Surrogate-model predictions

estimated r2SCAN+rVV10 gives Ce(001) bonded to NiSi2(111) (remark: this method has passed no lab check, and failed one on pairs that react) a work of separation (WoS) of 3.2 J m⁻².
estimated r2SCAN+rVV10 predicts that Cd(0001) bonded to LaGaO3(100) (remark: this method failed a lab check: a work of adhesion's change between two substrates) has a work of separation (WoS) of 0.7 J m⁻².
estimated r2SCAN+rVV10 gives Pd(001) bonded to NbN(110) (remark: this method has passed no lab check, and failed one on pairs that react) a work of separation (WoS) of 3.6 J m⁻².
estimated r2SCAN+rVV10 gives Fm-3m HoS(100) on Pm-3m K3OI(100) (remark: this method failed a lab check: work of separation) a work of interfacial separation of 1.4 J m⁻².
estimated r2SCAN+rVV10 gives Ni3S2(10-11) [R32] covered by HfSiS(001) [P4/nmm] a work of interfacial separation of 0.7 J m⁻².
estimated r2SCAN+rVV10 gives Bi(0001) bonded to LaOCl(001) (remark: this method failed a lab check: a work of adhesion's change between two substrates) a work of separation (WoS) of 0.3 J m⁻².
estimated r2SCAN+rVV10 predicts that RbLuS2(0001) [R-3m] covered by TaAs(101) [I4_1md] (remark: this method failed a lab check: work of separation) has a work of interfacial separation of 0.5 J m⁻².
estimated r2SCAN+rVV10 predicts that Pm-3m TiRu(110) on P2/c InNbO4(110) (remark: this method failed a lab check: work of separation) has a work of interfacial separation of 2.7 J m⁻².
estimated r2SCAN+rVV10 gives Ti2AlC(0001) [P6_3/mmc] covered by Pt2B(10-10) [P6_3/mmc] a work of interfacial separation of 5.4 J m⁻².
estimated r2SCAN+rVV10 gives Ti(0001) on ZnTiO3(0001) (ilmenite structure) (remark: this method failed a lab check: a work of adhesion's change between two substrates) a work of separation (WoS) of 2.4 J m⁻².
estimated r2SCAN+rVV10 predicts that ThS2(001) [Pnma] covered by Lu2Sn2O7(110) [Fd-3m] has a work of interfacial separation of 1.1 J m⁻².
estimated r2SCAN+rVV10 predicts that Fm-3m Pt(100) on Pnnm CuSe2(010) has a work of interfacial separation of 2.2 J m⁻².
estimated r2SCAN+rVV10 gives RbTbSe2(0001) [R-3m] covered by Ag3PS4(010) [Pmn2_1] a work of interfacial separation of 0.3 J m⁻².
estimated r2SCAN+rVV10 predicts that GaAs(110) [F-43m] covered by LaPd3(100) [Pm-3m] (remark: this method failed a lab check: work of separation) has a work of interfacial separation of 2 J m⁻².
estimated r2SCAN+rVV10 predicts that Fm-3m ScSe(100) on P42/mnm TaO2(100) has a work of interfacial separation of 1.4 J m⁻².
estimated r2SCAN+rVV10 gives MgO(100) [Fm-3m] covered by ThRh3(100) [Pm-3m] (remark: this method failed a lab check: work of separation) a work of interfacial separation of 1.8 J m⁻².